Estimates for ideal, clean interfaces

Within ML-predicted r2SCAN+rVV10, Cu₃VS₄(110) (P4̄3m) grown on Ho₂O₃(110) (Ia3̄) is found to have a work of separation (WoS) of 1.01 J m-2.
Within ML-predicted r2SCAN+rVV10, TiRu(110) (Pm3̄m) grown on Ba₃SnO(110) (Pm3̄m) is found to have a work of separation (WoS) of 1.57 J m-2.
Ta₂Se(001) (P4/nmm) grown on YNi₂(100) (Fd3̄m) was studied in ML-predicted r2SCAN+rVV10, where its work of separation (WoS) equals 1.48 J m-2.
Fm-3m ZrB12(100) on Pm-3m HoTl(110) was studied in ML-predicted r2SCAN+rVV10, where its work of separation (WoS) equals 2.97 J m-2.
Within ML-predicted r2SCAN+rVV10, NbRu(101) (P4/mmm) grown on AgBr(100) (Fm3̄m) (remark: this method failed a lab check: work of separation) is found to have a work of separation (WoS) of 1.75 J m-2.
Within ML-predicted r2SCAN+rVV10, KI(110) (Fm3̄m) grown on GeTe(112̄0) (R3m) is found to have a work of separation (WoS) of 0.26 J m-2.
Within ML-predicted r2SCAN+rVV10, LaBr₃(112̄0) (P6₃/m) grown on CuBS₂(110) (I4̄2d) is found to have a work of separation (WoS) of 0.22 J m-2.
Within ML-predicted r2SCAN+rVV10, SiO₂(001) (P4₁2₁2) grown on AlGaN₂(010) (Pmc2₁) [wurtzite (10-10)] is found to have a work of separation (WoS) of 1.56 J m-2.
BaMoO₃(100) (Pm3̄m) grown on BaAg₅(101̄0) (P6/mmm) was studied in ML-predicted r2SCAN+rVV10, where its work of separation (WoS) equals 1.36 J m-2.
Within ML-predicted r2SCAN+rVV10, Cu(110) (Fm3̄m) grown on ThCl₄(101) (I4₁/amd) (remark: this method failed a lab check: work of separation) is found to have a work of separation (WoS) of 0.54 J m-2.
CrB(021) (Cmcm) grown on KErTe₂(112̄0) (R3̄m) was studied in ML-predicted r2SCAN+rVV10 (remark: this method failed a lab check: work of separation), where its work of separation (WoS) equals 1.68 J m-2.
Within ML-predicted r2SCAN+rVV10, PdCoO₂(011̄2) (R3̄m) grown on La₂BiO₂(101) (I4/mmm) is found to have a work of separation (WoS) of 1.55 J m-2.
Within ML-predicted r2SCAN+rVV10, LiZn(110) (Fd3̄m) grown on Nb₃Se₄(101̄0) (P6₃/m) is found to have a work of separation (WoS) of 1.31 J m-2.
Within ML-predicted r2SCAN+rVV10, ZrPtGe(001) (Pnma) grown on Fe(110) (Im3̄m) is found to have a work of separation (WoS) of 3.73 J m-2.
Ta₄AlC₃(0001) (P6₃/mmc) grown on Sn(100) (I4₁/amd) was studied in ML-predicted r2SCAN+rVV10, where its work of separation (WoS) equals 3.01 J m-2.
HfRu(111) (Pm3̄m) grown on GeSe(100) (Pnma) was studied in ML-predicted r2SCAN+rVV10 (remark: this method failed a lab check: work of separation), where its work of separation (WoS) equals 3.06 J m-2.